# Surrogate-model predictions for real and hypothetical materials (not first-principles results)

FeN2H6F3 (P2_12_12) by ML-HSE06 -> predicted smallest direct gap 4.46 eV